ML estimates for possibly hypothetical materials

Formula & Space group & System & Method & Remark & Result \\
\hline
rhombohedral AlNa$_{2}$CsF$_{6}$ & R3, rhombohedral & - & ML-r2SCAN & - & optical permittivity ε$_{opt}$ 1.96 \\
Al$_{0.375}$Ga$_{0.625}$As$_{0.8125}$P$_{0.1875}$/AlAs heterojunction, coherently strained to (001)-oriented GaAs & - & - & ML-HSE06 + SOC & this method failed a lab check & valence-band edge of Al$_{0.375}$Ga$_{0.625}$As$_{0.8125}$P$_{0.1875}$ above that of AlAs 0.31 eV \\
amorphous Se46In13S30Te11 & - & - & ML-r2SCAN+rVV10 & a learned potential made the glass & modulus of elasticity 19.0 GPa \\
carlfriesite (CaTe$_{3}$O$_{8}$) & - & nitrogen substitutional on oxygen & ML-r2SCAN with HSE06 band edges & further charges may be stable & acceptor ionization energy (0/−) 1.34 eV \\
rhombohedral BaBiO$_{3}$ (barium bismuthate) & R3, rhombohedral & - & ML-r2SCAN, without spin-orbit coupling, over all directions & - & m$_{e}$* 2.43 mₑ \\
Rb2MgZr2Se6 & C2/m & - & ML-DD-RSH-CAM with spin-orbit coupling & - & predicted band gap E$_{g}$ 2.30 eV \\
orthorhombic CoAl$_{2}$O$_{4}$ (cobalt aluminum oxide) & Imma, orthorhombic & (001) surface & ML-r2SCAN & - & ionisation energy 6.88 eV \\
C6H12MnN8O2 & C2/c & - & ML-HSE06 & - & predicted band gap E$_{g}$ 3.98 eV \\